Within ML-r2SCAN meta-GGA, orthorhombic Pt$_3$SnIn$_2$Lu$_3$ (Cmme) is found to have a resistivity times mean free path of 23.5 ×10⁻¹⁶ Ω m².

tetragonal Ru$_2$ZnLa$_3$ (P4/mmm) was studied in ML-r2SCAN meta-GGA, where its resistivity times mean free path equals 17.2 ×10⁻¹⁶ Ω m².

Within ML-r2SCAN meta-GGA, hexagonal SnNiCe (P6$_3$mc) is found to have a resistivity times mean free path of 32.4 ×10⁻¹⁶ Ω m².

orthorhombic Pt$_5$LaAs$_2$ (Immm) was studied in ML-r2SCAN meta-GGA, where its resistivity times mean free path equals 18.6 ×10⁻¹⁶ Ω m².

triclinic Ir$_2$Ni$_3$Zn$_6$Al$_2$MgBa$_2$ (P1) was studied in ML-r2SCAN meta-GGA, where its resistivity times mean free path equals 22.0 ×10⁻¹⁶ Ω m².

tetragonal Pt$_3$PdFe$_2$Si$_4$ (P$\bar{4}$m2) was studied in ML-r2SCAN meta-GGA, where its resistivity times mean free path equals 25.4 ×10⁻¹⁶ Ω m².

Within ML-r2SCAN meta-GGA, tetragonal InPd$_5$Si (P4/mmm) is found to have a resistivity times mean free path of 15.2 ×10⁻¹⁶ Ω m².

Within ML-r2SCAN+rVV10, Ba2SrAs3 (Fmmm) is found to have a resistivity times mean free path of 61.9 ×10⁻¹⁶ Ω m².

hexagonal Be$_3$CoMo$_2$ (P6$_3$/mmc) was studied in ML-r2SCAN meta-GGA, where its resistivity times mean free path equals 13.3 ×10⁻¹⁶ Ω m².

tetragonal WRu$_8$Co$_3$Nb$_4$ (P4/m) was studied in ML-r2SCAN meta-GGA, where its resistivity times mean free path equals 16.8 ×10⁻¹⁶ Ω m².

Within ML-r2SCAN meta-GGA, orthorhombic Ni$_5$Ta$_2$Hf$_4$Sr$_3$Ba (Amm2) is found to have a resistivity times mean free path of 26.2 ×10⁻¹⁶ Ω m².

Within ML-r2SCAN meta-GGA, La2CuAl7 (P4mm) is found to have a resistivity times mean free path of 33.0 ×10⁻¹⁶ Ω m².

orthorhombic Pd$_2$Ni$_2$Y$_3$ (Immm) was studied in ML-r2SCAN meta-GGA, where its resistivity times mean free path equals 17.1 ×10⁻¹⁶ Ω m².

Within ML-r2SCAN meta-GGA, tetragonal Co$_8$CuGeMo$_6$Pt$_2$ (I4mm) is found to have a resistivity times mean free path of 18.6 ×10⁻¹⁶ Ω m².

Within ML-r2SCAN meta-GGA, tetragonal PdIr$_2$Ni (P4/mmm) is found to have a resistivity times mean free path of 6.15 ×10⁻¹⁶ Ω m².

orthorhombic LaBaSi$_2$ (Pmc2$_1$) was studied in ML-r2SCAN meta-GGA, where its resistivity times mean free path equals 37.4 ×10⁻¹⁶ Ω m².

Within ML-r2SCAN meta-GGA, tetragonal Zn$_2$Rh$_5$Ti (I4/mmm) is found to have a resistivity times mean free path of 13.8 ×10⁻¹⁶ Ω m².

Within ML-r2SCAN meta-GGA, monoclinic Ba$_3$Zn$_3$Ti$_2$Sc$_4$ (C2/c) is found to have a resistivity times mean free path of 49.5 ×10⁻¹⁶ Ω m².

Within ML-r2SCAN meta-GGA, orthorhombic Sn$_8$Ga$_3$In$_3$ (Immm) is found to have a resistivity times mean free path of 13.3 ×10⁻¹⁶ Ω m².

Al3CoGe3 (C2/m) was studied in ML-r2SCAN meta-GGA, where its resistivity times mean free path equals 23.5 ×10⁻¹⁶ Ω m².

Within ML-r2SCAN meta-GGA, Ca3Mg2AgAu2In (Amm2) is found to have a resistivity times mean free path of 16.1 ×10⁻¹⁶ Ω m².

VTaN (P3m1) was studied in ML-r2SCAN meta-GGA, where its resistivity times mean free path equals 9.6 ×10⁻¹⁶ Ω m².

Within ML-r2SCAN meta-GGA, Pd7In2V2 (P-1) is found to have a resistivity times mean free path of 24.6 ×10⁻¹⁶ Ω m².

cubic Zn$_{23}$Sc$_6$As (Fm$\bar{3}$m) was studied in ML-r2SCAN meta-GGA, where its resistivity times mean free path equals 23.4 ×10⁻¹⁶ Ω m².

orthorhombic Ga$_9$Co$_2$La$_3$ (Immm) was studied in ML-r2SCAN meta-GGA, where its resistivity times mean free path equals 40.7 ×10⁻¹⁶ Ω m².

Within ML-r2SCAN meta-GGA, CaLaRhAu (Amm2) is found to have a resistivity times mean free path of 19.0 ×10⁻¹⁶ Ω m².

Within ML-r2SCAN meta-GGA, Li14Sm3Ga4Si6 (Immm) is found to have a resistivity times mean free path of 42.6 ×10⁻¹⁶ Ω m².

Within ML-r2SCAN meta-GGA, monoclinic Al$_3$Ti$_7$ (C2/m) is found to have a resistivity times mean free path of 28.4 ×10⁻¹⁶ Ω m².

Within ML-r2SCAN meta-GGA, Ca3PdAl3Ge2 (P-62m) is found to have a resistivity times mean free path of 26.2 ×10⁻¹⁶ Ω m².

Within ML-r2SCAN meta-GGA, TaZn3Ga3 (R-3m) is found to have a resistivity times mean free path of 15.3 ×10⁻¹⁶ Ω m².

orthorhombic Y$_3$FeB$_{12}$Ir$_6$Pd$_2$ (Cmce) was studied in ML-r2SCAN meta-GGA, where its resistivity times mean free path equals 32.9 ×10⁻¹⁶ Ω m².

Within ML-r2SCAN meta-GGA, tetragonal Co$_2$Ni$_3$ (I4/mmm) is found to have a resistivity times mean free path of 6.5 ×10⁻¹⁶ Ω m².